Estimated by a model fitted to DFT

{"formula": "polar orthorhombic HfO2", "case": "Se_O-V_O pair", "xc": "surrogate HSE06", "binding energy (positive if they attract) (Se_O(+6) + v_O(+2) → Se_O–v_O(+8)) [eV]": -1.28}